amorphous Zn53Se41S6
functional: ML-r2SCAN meta-GGA
remark: a learned potential made the glass
low-frequency dielectric constant: 12.7